{"formula": "Si3SbSeCl17", "sg": "R-3, #148", "xc": "ML-r²SCAN+rVV10", "hole mass [m_e]": 14.6}
{"formula": "c-BN", "case": "hydrogen interstitial", "xc": "ML-HSE06", "remark": "further charges may be stable", "transition level above valence band (0/-1) [eV]": 4.18}
{"formula": "Mg0.9375Zn0.0625S/ZnS0.125Se0.8125Te0.0625 interface, strained to GaAs (110)", "xc": "ML-HSE06 + SOC", "remark": "this method failed a lab check", "electron barrier from the first layer into the second [eV]": -0.53}
{"formula": "amorphous Nb79Si11La10 oxide", "xc": "ML-r²SCAN+rVV10", "remark": "a learned potential made the glass", "formation energy [eV/atom]": -2.96}